Output of a DFT surrogate for real and hypothetical materials (not simulated directly):

tetragonal Sr-Pd-In compound SrPd₂In₂ (space group P4₂/mcm, no. 132) was studied in ML-r²SCAN, where its Drude plasma energy ħΩ_p equals 4.9 eV. Within ML-r2SCAN+rVV10, rhombohedral Bi₂OSb₆Sn₆ (space group R3̄m, no. 166) is found to have a Drude plasma energy ħΩ_p of 2.5 eV.